Rough figures, taken from calculations and perturbed at random.

Density functional theory with approximate HSE06 hybrid DFT puts the (0/1-) acceptor level below the conduction band for Sr on Hf's site next to W on Hf's site in monoclinic HfO2 (P21/c) at about 1.95 eV.
In this work, the (1-/4-) transition level below the conduction band for a missing Zr atom in monoclinic ZrO2 (P2_1/c) (remark: the host may rearrange around v_Zr(-1); v_Zr can rearrange into a lower defect) at the approximate HSE06 hybrid DFT level is 3.41 eV.
Density functional theory with approximate HSE06 hybrid DFT puts the (2+/1+) double donor level below the conduction band for a complex of Hf-site Ti and the Li interstitial in monoclinic HfO2 (P2_1/c) at 5.36 eV.
In this work, the (2+/1+) double donor level below the conduction band for a complex of Y-site Si and a missing O atom in cubic Y2O3 (Ia-3) at the approximate HSE06 hybrid DFT level is 1.62 eV.
Note that the approximate HSE06 hybrid DFT (5+/3+) transition level below the conduction band for F on O's site next to S on O's site in monoclinic HfO2 (P21/c) (remark: F_O–S_O(+5) may not be converged; a level of F_O–S_O may be missing) is about 4.25 eV.
Note on Si on Al's site next to interstitial H in alpha-Al2O3 (R-3c) (remark: Si_Al–H_i(-2) has rearranged away from the named sites): (1-/2-) double acceptor level below the conduction band with approximate HSE06 hybrid DFT is 1.47 eV.
[approximate HSE06 hybrid DFT] The (0/1-) acceptor level below the conduction band for a complex of O-site F and a missing O atom in θ-Al2O3 is 0.7 eV.
[approximate HSE06 hybrid DFT] The (5+/4+) transition level below the conduction band for Hf on La's site next to Si on La's site in hexagonal La2O3 (P-3m1) (remark: the host may rearrange around Hf_La–Si_La(+4); the host may rearrange around Hf_La–Si_La(+5)) is 5.4 eV.
The predicted (0/1-) acceptor level below the conduction band for P-site Si in 3C-GaP, using approximate HSE06 hybrid DFT, is about 2.7 eV.
For the (1+/0) donor level below the conduction band of a complex of Si-site Hf and a missing Si atom in α-quartz SiO2 (P3_221) (remark: a lower state of Hf_Si–v_Si(+1) may be missing; Hf_Si–v_Si can rearrange into a lower defect), approximate HSE06 hybrid DFT yields 6.84 eV.
Note that the approximate HSE06 hybrid DFT (1+/1-) transition level below the conduction band for a complex of As on the Ga site and As-site O in zinc blende GaAs (F-43m) is about 0.38 eV.
The approximate HSE06 hybrid DFT data give the (0/1-) acceptor level below the conduction band for Ta on Hf's site next to interstitial H in HfO2 (Pca21) as 1.33 eV.
For reference, the approximate HSE06 hybrid DFT (0/2-) transition level below the conduction band for Sc on Zr's site next to Sc on Zr's site in monoclinic ZrO2 (P21/c) is 4.30 eV.
